These calculated values have been blurred a little, so none is exact

wurtzite GaN [P63mc], first-neighbour pair formed by S substituting for N and a vacancy on the N sublattice | approximate HSE06 | +1/0 level relative to the VBM: 2.9 eV